These calculated values have been blurred a little, so none is exact.

Property: migration barrier (in all three dimensions); system: diffusion of interstitial Ar in diamond-cubic C (neutral charge state) (remark: At the highest saddle the closed shell isn't the lowest electronic state); approximate r²SCAN value: about 2.56 eV.
Applied to Si_Al, Si_Ga or Si_In at the In0.5Al0.5P/In0.5Ga0.5P(001) interface (areal density 1.55 × 10¹⁴ cm⁻²), approximate HSE06 gives the energy relative to the main interface site (in place of In, in the fourth atomic layer of In0.5Ga0.5P) as 0.0 eV.
If you need the metastable transition level above valence band (-1/-2) for a defect pair of a B-on-Si substitution and an interstitial F atom in 4H-SiC (remark: B_Si–F_i can rearrange into a lower defect), approximate HSE06 gives 1.6 eV.
With the approximate HSE06+SOC functional, the shift of the electron barrier for the Sb-on-Si defect in atomic layer 3 (site 3, next to 4 Si atoms) of the Si/amorphous Ni0.50Si0.50 junction, sample 4 works out to about -0.83 eV.
The approximate r²SCAN+rVV10 with HSE06 band edges number for the valence offset (film less substrate) of P-6m2 InSe(0001) on Fdd2 Au2O3(010) is 0.3 eV.
We report the approximate r²SCAN migration barrier (in all three dimensions) for diffusion of interstitial S in zinc-blende BAs (neutral charge state) as 0.79 eV.
The predicted binding energy (positive if they attract) (between neutral defects) for a defect pair of an Al-on-Zr substitution and an O vacancy in monoclinic ZrO2, using approximate HSE06, is 3.7 eV.
The segregation energy per defect for a Σ5(210) CSL boundary in Cu decorated with S at interstice no. 1, according to approximate LDA (Quantum ESPRESSO, on a learned potential's structure), is -1.3 eV.
With approximate r²SCAN, the segregation energy (from the interior of In0.5Ga0.5P) for Sc_Al, Sc_Ga or Sc_In at the In0.5Al0.5P/In0.5Ga0.5P(001) interface (areal density 1.55 × 10¹⁴ cm⁻²) is about 0.03 eV.
